# Predictions of a model fitted to DFT

- TlNiInI6 (P21/c, No. 14): ML-HSE06 predicted bandgap energy 2.4 eV
- LaRh2Ge2 (Fmm2, No. 42): ML-r2SCAN bulk modulus B0 126 GPa
- crystalline Hf3VN4 on a-HfSiO4: ML-r2SCAN (remark: a learned potential made the glass) rigid work of separation 0.9 J m⁻²
- NbAlTe2S6 (Fdd2, No. 43): ML-r2SCAN electron effective mass m* 1.1 m_0
- LaZnCu8Sn7Ge3 (P4/mmm, No. 123): ML-r2SCAN shear modulus G 29 GPa
- AlTi2TaO8(103) surface (I-42d, No. 122): ML-r2SCAN E_vac − E_VBM 7.5 eV
- Sr2SiTe2Se2 (P21/m, No. 11), neutral V_Se, under selenium-rich conditions: ML-r2SCAN+rVV10 formation energy E_f 2.6 eV
- Na4NiPdN12 (P4/mmm, No. 123): ML-HSE06 static εr 7
- Si0.51P0.29Sr0.2O1.94 glass: ML-r2SCAN with HSE06's shift (remark: a learned potential made the glass; this method failed a lab check) predicted Eg (Tauc) 7.1 eV
- solid solution of thallium in copper at a temperature of 750 K: ML-r2SCAN intergranular segregation free energy -0.7 eV
- MgPt3Bi (P4/nmm, No. 129): ML-r2SCAN bulk modulus B0 108 GPa
- C10H10OS (P-1, No. 2): ML-HSE06 predicted bandgap energy 3.6 eV
- Sr3Hf2MgSi5N12(021) surface (P1, No. 1), from the bulk band edges: ML-r2SCAN E_vac − E_VBM 4.5 eV
- Sn0.6Al0.23Ga0.17O1.8 glass: ML-r2SCAN+rVV10 (remark: a learned potential made the glass) E 139 GPa
- Hf0.67Al0.14Zr0.14Si0.05O1.93 glass: ML-r2SCAN+rVV10 (remark: a learned potential made the glass) energy of formation from the elements -3.6 eV per atom
- Co2Al(001) surface (I4/mmm, No. 139): ML-PBEsol work function Φ 4.3 eV